Surrogate-model predictions

{"compound": "hexagonal GeO2", "system": "P_Ge-Sn_Ge complex", "method": "ML-HSE06", "binding energy with the Fermi level at the host's own trapped hole's level [eV]": 0.15}
{"compound": "wurtzite GaN", "space_group": "P63mc", "system": "complex of Be replacing a Ga atom and Hf replacing a Ga atom", "method": "estimated HSE06", "binding energy (positive if they attract) (Fermi level at the conduction band's bottom) [eV]": 0.59}